Estimates, from a fitted model

# ML-estimated band gap [electron volts]; ML-estimated high-frequency dielectric constant; ML-estimated volume per atom [Å³]; ML-estimated incompressibility [GPa]
Cs4CdI6 is 4.22 3.1 48 10.0
V<sub>2</sub>Sr<sub>2</sub>Se<sub>3</sub>S<sub>15</sub> is 1.43 5.8 24 22.1
Be2NCl is 5.40 3.5 11.8 73
Cu<sub>2</sub>LuRbSe<sub>3</sub>S<sub>3</sub> is 1.18 7.2 23 37.2
Bi<sub>2</sub>HgSe<sub>4</sub> is 0.60 17 28 43.3
AuRbPS<sub>3</sub> is 2.57 5.0 26 17.4
Cu<sub>0.55</sub>Ag<sub>0.4</sub>InTe<sub>1.92</sub>S<sub>0.08</sub> (space group I-42d, No. 122) is 0.89 9 31 40.3
V<sub>0.85</sub>W<sub>0.15</sub>Se (space group P-6m2, No. 187) is 0.32 13 17.2 86
Er<sub>0.036</sub>Ag<sub>0.65</sub>Bi<sub>0.414</sub>I<sub>2</sub> is 1.67 6.9 37 15.1
NaSrN is 1.24 5.3 18.8 58
Rb<sub>0.08</sub>Cs<sub>1.92</sub>Cd<sub>3</sub>Te<sub>4</sub> (space group Ibam, No. 72) is 2.44 5.7 38 18.6
CsF<sub>0.1</sub>Cl<sub>0.9</sub> is 7.98 2.5 36 17.9
RbAlAs1.95P0.05O7 is 5.20 2.8 13.8 65
Cs6Ho21BrSe34 is 1.89 5.5 30 39.3
BiAgGa<sub>3</sub>Cs<sub>2</sub>Br<sub>15</sub> is 2.95 3.5 35 12.0
In0.92K0.08Li1.75Sb5.75Se11 is 1.09 12 26 30.0
As0.3BP0.7 is 2.02 9 12.3 163
AlSiTe (space group R-3m, No. 166) is 1.68 9 26 31.8
ZnNd<sub>2</sub>MgS<sub>5</sub> is 2.61 6.4 21 71
Al0.9In0.1N is 4.96 4.3 10.9 193
Cs<sub>4</sub>HgSe<sub>2</sub>Te<sub>2</sub>HO<sub>0.5</sub> is 1.60 4.7 37 14.4
BAl<sub>0.4</sub>Ga<sub>0.6</sub>O<sub>3</sub> is 6.65 3.2 8.4 194
SiBaS<sub>3</sub> is 4.06 4.5 26 30.5
POs<sub>0.95</sub>Pr<sub>0.05</sub>S is 1.24 15 15.3 186